1. BaTiO3/PbHf0.25Ti0.75O3 on KNbO3(001): an ML model of a dielectric-dependent hybrid+SOC (remark: this method failed a lab check) electron barrier from the first layer into the second 0.0 eV
2. CaTeSe3 [Pnma], (100) slab, from the bulk band edges: ML-HSE06 ionization potential 5.6 eV
3. CsNaAl2Cl8 [R-3]: ML-r2SCAN+rVV10 hole mass 11 m_e
4. melt-quenched amorphous Se0.4Si0.25Sb0.23Ga0.12: ML-r2SCAN+D3 (remark: a learned potential made the glass) predicted gap without tail states 1.4 eV
5. tetragonal CZTSe (100)/triclinic HZO (001) [baddeleyite (001)] heterojunction: ML-r2SCAN+rVV10 with HSE06 band edges valence offset (film less substrate) 3.1 eV
6. Nb3In/H-terminated diamond (110) interface: ML-r2SCAN with HSE06 band edges (remark: this method failed a lab check) electron barrier 4.9 eV
7. stack of two YOBr monolayers: ML-r2SCAN+rVV10 (remark: this method failed a lab check) work of separation 0.24 J/m²
8. YAlSe3 [Pnma], (100) slab, from the bulk band edges: ML-r2SCAN+rVV10 ionization potential 6.0 eV
9. LaAg2Ga2 [P4/nmm]: ML-r2SCAN plasma frequency 4.8 eV
10. Sr3YFeN4 [P-6c2]: ML-r2SCAN formation energy -1.0 eV per atom
11. CuGeO3 [Cmcm], oxygen vacancy (V_O), in the growth limit that most favours this defect: ML-r2SCAN with HSE06 band edges (remark: further charges may be stable) formation energy with Fermi level in mid gap 1.3 eV
12. tin (100) on a barium oxide (110) (rock salt structure) substrate: ML-r2SCAN+rVV10 with HSE06 band edges electron barrier 0.4 eV